Estimated by a model fitted to DFT

{"formula": "Ccce AuSn4(010) grown on I4/mmm SnF4(001)", "xc": "surrogate r2SCAN+rVV10", "remark": "this method failed a lab check: work of separation", "work of interfacial separation [J m-2]": 0.4}
{"formula": "I4/mcm Mo5Si3(110) grown on Aea2 Si2CN4(100)", "xc": "surrogate r2SCAN+rVV10", "remark": "this method failed a lab check: work of separation", "work of interfacial separation [J m-2]": 2.3}
{"formula": "C2/m Nb2Se(001) on P-1 CaGe2O5(010)", "xc": "surrogate r2SCAN+rVV10", "remark": "this method failed a lab check: work of separation", "work of interfacial separation [J m-2]": 0.7}
{"formula": "Au(001) on W5Si3(101)", "xc": "surrogate r2SCAN+rVV10", "remark": "this method has passed no lab check, and failed one on pairs that react", "work of separation (WoS) [J m-2]": 3}
{"formula": "I4/m Ti5Te4(100) grown on R-3m RbLuO2(10-14)", "xc": "surrogate r2SCAN+rVV10", "remark": "this method failed a lab check: work of separation", "work of interfacial separation [J m-2]": 0.3}
{"formula": "P-3m1 HfS2(0001) on P42/mnm MgF2(100)", "xc": "surrogate r2SCAN+rVV10", "work of interfacial separation [J m-2]": 0.2}
{"formula": "F-43m TmNiSb(110) grown on P6222 CrSi2(10-10)", "xc": "surrogate r2SCAN+rVV10", "work of interfacial separation [J m-2]": 3.1}
{"formula": "Fm-3m Ni(100) grown on Pbcn Mo2C(111)", "xc": "surrogate r2SCAN+rVV10", "work of interfacial separation [J m-2]": 4.3}